At the ML-r2SCAN+rVV10 with HSE06 band edges level, a cubic ZnFe2O4(100)/cubic CdS(110) junction shows a VBO (ZnFe2O4 − CdS) of -0.60 eV.